ML estimates for possibly hypothetical materials (not calculations):

WB2/ZnO(0001) by ML-r2SCAN with HSE06 band edges (remark: this method failed a lab check) => φ_Bn -0.44 eV
V2O5 (vanadium pentoxide) in Pnma, orthorhombic, Cr-on-vanadium substitution by ML-HSE06 (remark: further charges may be stable) => (1+/0) defect level above the top of the valence band 1.33 eV
Mn16NiTe2O38 in P-1, triclinic by ML-r2SCAN+U => m_h* 6.2 m_0
Sr-Ag-Sn compound Sr2AgSn8 in P4/mmm, tetragonal by ML-r2SCAN => predicted E_g 0.00 eV
GaAs0.0625Sb0.9375/In0.6875Ga0.3125As heterojunction, strained to In0.54Al0.46As (001) by ML-HSE06 + spin-orbit coupling (remark: this method failed a lab check) => barrier height for electrons going from GaAs0.0625Sb0.9375 to In0.6875Ga0.3125As -0.92 eV
glassy NbGeTaSiOx (Nb:Ge:Ta:Si = 39:28:17:16) by ML-r2SCAN with HSE06's shift (remark: a learned potential made the glass; this method failed a lab check) => predicted Tauc bandgap E_g 4.56 eV
CrSbSe3 (chromium antimony triselenide) in P21/m, monoclinic, neutral missing Se atom, Se-rich by ML-r2SCAN => E_f 1.74 eV
ZnSe(110) [F-43m]/LaTe(100) [Fm-3m] interface, fit 2 by ML-r2SCAN+rVV10 (remark: this method failed a lab check) => ideal work of separation (W_sep) 0.76 J m-2
HgC8F15 in P-1, triclinic by ML-r2SCAN (remark: without LO-TO splitting) => top zone-centre optical mode 1531 1/cm
glassy Zr-Si-Ca-Y-O-N (cation ratio Zr:Si:Ca:Y = 39:31:24:6, N/(N+O) = 0.17) by ML-r2SCAN with HSE06's shift (remark: a learned potential made the glass; this method failed a lab check) => predicted Tauc bandgap E_g 4.21 eV
RbTiTaO5 (rubidium titanium tantalum oxide) in Pnma, orthorhombic, (001) face by ML-r2SCAN => ionization potential 5.61 eV
melt-quenched amorphous Co–Ni–B (82 at.% Co, 4 at.% Ni and 14 at.% B) by ML-r2SCAN (remark: a learned potential made the glass) => per-atom formation energy 0.07 eV/atom
LiRhS2 in P3m1, (0001) surface, from the bulk band edges by ML-r2SCAN+rVV10 => ionization potential 3.46 eV
Fm-3m Al(111) on P3121 GaPO4(10-12) by ML-r2SCAN+rVV10 with HSE06 band edges (remark: this method failed a lab check) => φ_Bn 1.85 eV
Cs3VTe3S (121) surface in Pnma, orthorhombic by ML-r2SCAN+rVV10 => E_surf 0.25 J m-2
LiTa2N3 in Pnma by ML-r2SCAN => bulk elastic modulus 264 GPa
Na2MnTh2S6 in C2/m by ML-r2SCAN => m_h* 7.2 m_0
Sn in I41/amd, dilute Zr solute by ML-r2SCAN => solution enthalpy referenced to the pure solute element 0.24 eV
ErFeB4 (erbium iron boride) in Pbam, orthorhombic, single Fe ↔ B site swap, charge: 0 by ML-r2SCAN => formation energy of a close antisite pair 3.53 eV
La-Ir-In compound La2IrIn8 in P4/mmm, tetragonal by ML-r2SCAN => electrical resistivity at 300 K 21.6 μΩ-cm
SrO in Fm-3m, (001) surface by ML-r2SCAN => ionization potential 3.76 eV
Cs3CaMg3AlF14 in R-3m by ML-r2SCAN => static relative permittivity 6.7
GaAs/Si0.875Ge0.03125Sn0.09375 heterojunction, strained to Si0.75Ge0.25 (001) by ML-HSE06 + spin-orbit coupling (remark: this method failed a lab check) => barrier height for electrons going from GaAs to Si0.875Ge0.03125Sn0.09375 -0.37 eV
Ba3Sr3Al2S8Br2 in Pnma, orthorhombic by ML-r2SCAN+rVV10 => electron effective mass 0.85 m_0